ML-r²SCAN predicts that RhSn2 on ZnO(0001) has an interface energy of 1.14 J m-2. ML-r²SCAN predicts that Mg2RhSbO6 in P2_1/c (remark: without LO-TO splitting) has a highest phonon wavenumber at q = 0 (without LO–TO splitting) of 733 cm⁻¹. ML-HSE06 with spin–orbit coupling predicts that the interface of Ga0.3125Al0.6875Sb with InSb0.125As0.875 grown on InAs(001) (remark: this method failed a lab check) has a valence band discontinuity ΔEv (positive if higher in Al0.6875Ga0.3125Sb) of 0.19 eV. ML-r2SCAN+U+rVV10 predicts that the Mo–Ta antisite pair in TaMoO5 in P4/n (charge: 0) has an antisite pair formation energy (nearby sites) of 0.29 eV. ML-r2SCAN+rVV10 predicts that C30H30Ho2Cl2Se16 in P-1 has a mh of 5.0 m₀. ML-r2SCAN with HSE06 band edges gives Ca2In on diamond(110) (remark: this method failed a lab check) an electron barrier height of 4.09 eV. ML-RPBE predicts that ordered Mg0.8Zn0.2Ga(113) in P4/mmm has a ΔE_ads(OH) at the RPBE level of -0.96 eV. ML-r²SCAN gives a SbPd electrode on a-Al2O3 (remark: a learned potential made the glass) an unrelaxed W_sep of 0.18 J m-2. ML-r2SCAN with HSE06's shift gives amorphous Pb-Se-P-Te (29 at.% Se, 21 at.% P and 20 at.% Te, balance Pb) (remark: a learned potential made the glass; this method failed a lab check) an estimated optical gap E_opt from Tauc extrapolation of 1.03 eV. ML-r²SCAN predicts that MnPt14Rh in Cmmm has a B0 of 258 GPa. ML-r2SCAN+rVV10 predicts that AuSbS2 in R-3m has a mh of 0.61 m₀. ML-r²SCAN predicts that U2W3Si4(100) in P2_1/c has an electron work function of 4.08 eV. ML-r²SCAN predicts that amorphous zinc indium aluminum oxide (Zn0.48In0.38Al0.14O1.26) (remark: a learned potential made the glass) has a static dielectric constant of 13.5. ML-r2SCAN+rVV10 with HSE06 band edges gives a NiAl (110) contact to 1L GaSe (remark: this method failed a lab check) an electron barrier height of 1.03 eV. ML-r2SCAN and r2SCAN+rVV10 predicts that Al2Cu2Te5S5 in C2/c has a low-frequency dielectric constant of 16.5. ML-r2SCAN+rVV10 with HSE06 band edges gives cubic La (111) on cubic Mg2Sn (111) (remark: this method failed a lab check) an electron barrier height of -0.10 eV. ML-r²SCAN predicts that Sc3NbMn8 in P1 has a ħω_p of 1.30 eV. ML-r2SCAN+rVV10 with HSE06 band edges predicts that Al3Sc (111) on a TiO2-terminated cubic perovskite-type SrTiO3 (001) substrate has an electron barrier height of 0.06 eV. an ML model of the study of adsorption in HSE06+D4 (starting from r2SCAN's structures) predicts that the (100) surface of BaRh2Sn4 in Pnma has an E_ads of OH (HSE06+D4) of -1.00 eV. ML-r²SCAN predicts that NiGaSe2 in Pmmm (remark: without LO-TO splitting) has a highest phonon wavenumber at q = 0 (without LO–TO splitting) of 283 cm⁻¹. ML-r2SCAN+rVV10 gives ordered Rb0.5Na0.5AlCl4 in R-3 a mh of 10.3 m₀. ML-HSE06 predicts that the (001) surface of SrCaGa4O8 in P21 (from the bulk band edges) has an E_vac − E_VBM of 7.55 eV. ML-r²SCAN gives the BeTe (001)–TaSn2 interface an interface energy of 0.87 J m-2. ML-r2SCAN+rVV10 predicts that Pd (111) on a VSi-terminated A15-type V3Si (001) substrate (remark: this method failed a lab check) has a separation work of 4.84 J m-2.